Surrogate-model predictions

We ran estimated r2SCAN+rVV10 on BaAg₅(0001) on a NaNO₃(0001) substrate (remark: this method failed a lab check: work of separation) and found that its work of separation is 0.7 J/m².
When Os(0001) on a VSi₂(112̄1) substrate is calculated with estimated r2SCAN+rVV10 (remark: this method has passed no lab check, and failed one on pairs that react), the work of separation is 4.7 J/m².
When Pd₄S(110) on a Cu₂WS₄(001) substrate is calculated with estimated r2SCAN+rVV10 (remark: this method failed a lab check: work of separation), the work of separation is 1.4 J/m².
When R-3m RbSmS2(0001) on P-3m1 Ac2O3(0001) is calculated with estimated r2SCAN+rVV10, the work of separation is 0.1 J/m².
We ran estimated r2SCAN+rVV10 on Fm-3m TiC(100) on Pm-3m TiRe(110) and found that its work of separation is 4.6 J/m².
We ran estimated r2SCAN+rVV10 on NiB(010) on a PbS(100) substrate (remark: this method failed a lab check: work of separation) and found that its work of separation is 1.2 J/m².
We ran estimated r2SCAN+rVV10 on P42/mnm MgH2(100) on R-3m RbLaS2(10-14) and found that its work of separation is 0.6 J/m².
When LaTe(100) on a Hf₅Si₃(101̄0) substrate is calculated with estimated r2SCAN+rVV10, the work of separation is 2 J/m².
When Nb₃B₄(001) on an AgYTe₂(100) substrate is calculated with estimated r2SCAN+rVV10 (remark: this method failed a lab check: work of separation), the work of separation is 1.9 J/m².
When F-43m ZnS(110) on Pmc21 InGaN2(100) [wurtzite (11-20)] is calculated with estimated r2SCAN+rVV10, the work of separation is 1 J/m².
When YMg(110) on a VB(010) substrate is calculated with estimated r2SCAN+rVV10, the work of separation is 3.2 J/m².
We ran estimated r2SCAN+rVV10 on Fm-3m K2Se(111) on R-3m MgB9N(0001) and found that its work of separation is 1 J/m².
When Mo(110) on a Mo₂N(100) substrate is calculated with estimated r2SCAN+rVV10 (remark: this method has passed no lab check, and failed one on pairs that react), the work of separation is 4.4 J/m².
We ran estimated r2SCAN+rVV10 on P4/mmm MnIr(110) on Imm2 Cu2SnTe3(101) and found that its work of separation is 2.3 J/m².
We ran estimated r2SCAN+rVV10 on Fd-3m LaNi2(110) on I4/mmm Ba2ZrS4(001) (remark: this method failed a lab check: work of separation) and found that its work of separation is 1.2 J/m².
We ran estimated r2SCAN+rVV10 on I4/mmm Pt2Si(101) on Fd-3m YNi2(100) and found that its work of separation is 3.2 J/m².
We ran estimated r2SCAN+rVV10 on Pnnm NiSb2(101) on Pnma Nb2C(100) and found that its work of separation is 2.5 J/m².
When P63/mmc Ta2GaC(0001) on Pnma Sr2Si(100) is calculated with estimated r2SCAN+rVV10 (remark: this method failed a lab check: work of separation), the work of separation is 1.4 J/m².
We ran estimated r2SCAN+rVV10 on P-4m2 CdZnTe2(100) [zincblende (110)] on Fdd2 Ag2O3(010) and found that its work of separation is 2 J/m².
We ran estimated r2SCAN+rVV10 on Cu(001) on a SnO₂(100) substrate (remark: this method failed a lab check: a work of adhesion's change between two substrates) and found that its work of separation is 1.4 J/m².
We ran estimated r2SCAN+rVV10 on cubic ZrO₂(110) on a SrIn₂P₂(0001) substrate and found that its work of separation is 0.9 J/m².
We ran estimated r2SCAN+rVV10 on Nb(110) on a RuO₂(110) substrate (remark: this method has passed no lab check, and failed one on pairs that react) and found that its work of separation is 4.5 J/m².
We ran estimated r2SCAN+rVV10 on P-31c Ti3O(0001) on F-43m ZnTe(111)A (remark: this method failed a lab check: work of separation) and found that its work of separation is 2.2 J/m².
We ran estimated r2SCAN+rVV10 on Sb(0001) on a BeO(101̄0) substrate (remark: this method failed a lab check: a work of adhesion's change between two substrates) and found that its work of separation is 0.3 J/m².